Estimates, from a fitted model

Columns: ML-estimated thermal conductivity [W/(cm K)]; ML-estimated Debye temperature [K]; ML-estimated indentation hardness [gigapascals]; ML-estimated volume per atom [Å³]; ML-estimated Hill shear modulus [GPa]
Ca3Zn3Se2O12 0.019, 390, 4.78, 13.2, 31.9
Zn2SeTe 0.069, 250, 1.31, 25, 26.3
PtSb3 0.054, 240, 4.69, 25, 47.3
C2/m Sc0.87Yb1.13Si2O7 0.048, 550, 10.7, 12.1, 70
Hf6GaN9 0.052, 440, 23.1, 12.0, 115
SrMg(SiO3)2 0.042, 590, 7.6, 11.6, 67
Si(SnN2)2 0.15, 550, 13.5, 12.1, 104
Cu0.15Tl0.6Ag0.2InTe2 0.0047, 150, 1.08, 32, 13.6
KS2 0.013, 210, 0.90, 27, 7.9
AgFeTi2Se6 0.010, 210, 2.23, 21, 20.8
Ba2Mn0.9Cu2.14O0.4S7.6Tl1.96 0.0068, 210, 1.85, 24, 19.7
ZrNiSi 0.09, 510, 9.5, 14.9, 100
TlBr0.9Cl0.1 0.0038, 120, 0.137, 32, 8.8
Mn2SnGe2 0.064, 320, 3.62, 16.7, 46.4
Ge0.1Pd0.9Se 0.023, 220, 3.18, 19.3, 25.0
Pt5Se6S4 0.12, 220, 2.00, 19.5, 31.2
Rb6Zr4W3O20 0.026, 420, 6.9, 14.8, 65
Li3VS3.3O0.7 0.022, 310, 2.03, 18.8, 12.4
Sr0.92Ba0.08Cu1.75P2 0.16, 320, 3.84, 17.7, 46.5
Sr(OH)2 0.08, 340, 2.54, 12.0, 19.6
Sc3CoO6 0.061, 630, 13.2, 11.1, 86
Al0.23In0.77As 0.070, 270, 4.23, 26, 31.3
Cs2CBr6 0.0045, 100, 0.56, 35, 4.37
Zn0.1Cu2SnHg0.9Se4 0.016, 210, 1.72, 24, 21.1
Hf0.6Nb0.4N1.06 0.23, 500, 19.5, 11.1, 168
Rb4Cd4Te5Se7 0.0050, 150, 1.15, 32, 11.0
GeTa2O6 0.027, 400, 8.1, 12.3, 70
Nd3P3WS6O6 0.020, 310, 4.75, 18.4, 30.0
Si3NiAs4 0.073, 390, 6.5, 19.5, 45.6
KZnAlSb2 0.018, 210, 2.22, 29, 14.3
SrFPbBiS0.75Se2.25 0.0070, 190, 1.02, 25, 23.4
RbH3I4 0.008, 100, 0.452, 34, 4.01